# Values estimated by a neural network (not simulated directly)

amorphous Ti40Mg30Pb30 oxide / ML-r2SCAN with HSE06's shift (remark: a learned potential made the glass; this method failed a lab check) / refractive index at 633 nm: 2.214
glassy SiAlWOx (Si:Al:W = 70:16:14) / ML-r2SCAN with HSE06's shift (remark: a learned potential made the glass; this method failed a lab check) / refractive index at 633 nm: 1.563
glassy BiTiLaOx (Bi:Ti:La = 52:35:13) / ML-r2SCAN with HSE06's shift (remark: a learned potential made the glass; this method failed a lab check) / refractive index at 633 nm: 2.347
glassy Si-Al-O-N (cation ratio Si:Al = 55:45, N/(N+O) = 0.39) / ML-r2SCAN with HSE06's shift (remark: a learned potential made the glass; this method failed a lab check) / refractive index at 633 nm: 1.774
glassy ZrPbOx (Zr:Pb = 60:40) / ML-r2SCAN with HSE06's shift (remark: a learned potential made the glass; this method failed a lab check) / refractive index at 633 nm: 2.263
melt-quenched amorphous Zn–Nb (94 at.% Zn and 6 at.% Nb, density 2.297 g/cm³) / ML-r2SCAN with HSE06's shift (remark: a learned potential made the glass; this method failed a lab check) / refractive index at 633 nm: 2.86
amorphous Hf56Nb31Zr13 oxynitride with 39% N / ML-r2SCAN with HSE06's shift (remark: a learned potential made the glass; this method failed a lab check) / refractive index at 633 nm: 2.498
glassy SnAlZnOx (Sn:Al:Zn = 61:28:11) / ML-r2SCAN with HSE06's shift (remark: a learned potential made the glass; this method failed a lab check) / refractive index at 633 nm: 1.972
glassy LaTiGeOx (La:Ti:Ge = 64:28:8) / ML-r2SCAN with HSE06's shift (remark: a learned potential made the glass; this method failed a lab check) / refractive index at 633 nm: 2.087
glassy InGeZnOx (In:Ge:Zn = 65:19:16) / ML-r2SCAN with HSE06's shift (remark: a learned potential made the glass; this method failed a lab check) / refractive index at 633 nm: 2.054
amorphous Cr50W29La21 oxide / ML-r2SCAN with HSE06's shift (remark: a learned potential made the glass; this method failed a lab check) / refractive index at 633 nm: 1.948
glassy SiKBOx (Si:K:B = 45:36:19) / ML-r2SCAN with HSE06's shift (remark: a learned potential made the glass; this method failed a lab check) / refractive index at 633 nm: 1.476
glassy Si–N–O (37 at.% Si, 54 at.% N and 9 at.% O, density 2.589 g/cm³) / ML-r2SCAN with HSE06's shift (remark: a learned potential made the glass; this method failed a lab check) / refractive index at 633 nm: 1.888
glassy aluminum bismuth oxide (Al₀.₉₃Bi₀.₀₇O₁.₅) / ML-r2SCAN with HSE06's shift (remark: a learned potential made the glass; this method failed a lab check) / refractive index at 633 nm: 1.752
glassy InSnGaAlOx (In:Sn:Ga:Al = 49:24:14:13) / ML-r2SCAN with HSE06's shift (remark: a learned potential made the glass; this method failed a lab check) / refractive index at 633 nm: 2.026
amorphous Al75Si17Ca8 oxide / ML-r2SCAN with HSE06's shift (remark: a learned potential made the glass; this method failed a lab check) / refractive index at 633 nm: 1.642
glassy AlLaBaOx (Al:La:Ba = 41:38:21) / ML-r2SCAN with HSE06's shift (remark: a learned potential made the glass; this method failed a lab check) / refractive index at 633 nm: 1.868
glassy TeInSiOx (Te:In:Si = 50:28:22) / ML-r2SCAN with HSE06's shift (remark: a learned potential made the glass; this method failed a lab check) / refractive index at 633 nm: 1.969
glassy hafnium tin oxide (Sn/(Hf+Sn) = 0.35) / ML-r2SCAN with HSE06's shift (remark: a learned potential made the glass; this method failed a lab check) / refractive index at 633 nm: 2.068
glassy PZrTaAlOx (P:Zr:Ta:Al = 40:25:23:12) / ML-r2SCAN with HSE06's shift (remark: a learned potential made the glass; this method failed a lab check) / refractive index at 633 nm: 1.799
glassy LaSiBiOx (La:Si:Bi = 52:38:10) / ML-r2SCAN with HSE06's shift (remark: a learned potential made the glass; this method failed a lab check) / refractive index at 633 nm: 1.920
glassy BiSiOx (Bi:Si = 65:35) / ML-r2SCAN with HSE06's shift (remark: a learned potential made the glass; this method failed a lab check) / refractive index at 633 nm: 2.116
glassy Si-La-Ca-O-N (cation ratio Si:La:Ca = 63:20:17, N/(N+O) = 0.34) / ML-r2SCAN with HSE06's shift (remark: a learned potential made the glass; this method failed a lab check) / refractive index at 633 nm: 1.854
amorphous Te61Si32Ti7 oxide / ML-r2SCAN with HSE06's shift (remark: a learned potential made the glass; this method failed a lab check) / refractive index at 633 nm: 1.969